Estimates for ideal, clean interfaces

| crystal | theory | remark | work of separation [J m⁻²] |
|---|---|---|---|
| W2C(101)/NaHoS2(0001) stack | surrogate r2SCAN+rVV10 | this method failed a lab check: work of separation | 1.6 |
| Pt2Si(112)/W5Si3(110) stack | surrogate r2SCAN+rVV10 | - | 3.7 |
| TaO2(110)/BaS3(001) stack | surrogate r2SCAN+rVV10 | this method failed a lab check: work of separation | 1.8 |
| Sc2O3(110)/KTaO3(110) stack | surrogate r2SCAN+rVV10 | - | 1.4 |
| CuAu(001)/ScPt3(100) stack | surrogate r2SCAN+rVV10 | - | 4.6 |
| TaGe2(0001)/Er2O2Se(0001) stack | surrogate r2SCAN+rVV10 | this method failed a lab check: work of separation | 1.4 |
| Nb2C(100)/FeAl6(001) stack | surrogate r2SCAN+rVV10 | - | 4.3 |
| Co2Al9(001)/SnO(001) stack | surrogate r2SCAN+rVV10 | this method failed a lab check: work of separation | 0.9 |
| Y(0001) on KTaO3(110) (cubic perovskite structure) | surrogate r2SCAN+rVV10 | this method failed a lab check: a work of adhesion's change between two substrates | 2.4 |
| F-43m TiNiSn(110) on Fm-3m LiF(100) | surrogate r2SCAN+rVV10 | - | 0.5 |
| Sm(0001)/NiSi2(111) stack | surrogate r2SCAN+rVV10 | - | 3.6 |
| FePt(101)/SrSn(001) stack | surrogate r2SCAN+rVV10 | - | 2 |
| ScPt(110)/LaCrO3(001) stack | surrogate r2SCAN+rVV10 | this method failed a lab check: work of separation | 2.7 |
| Au(100)/GaGeTe(0001) stack | surrogate r2SCAN+rVV10 | this method failed a lab check: work of separation | 0.7 |
| YbIn(100)/Ta3I7(001) stack | surrogate r2SCAN+rVV10 | this method failed a lab check: work of separation | 0.9 |
| TaN(10-10) [P-6m2]/Tm(10-10) stack | surrogate r2SCAN+rVV10 | - | 3.4 |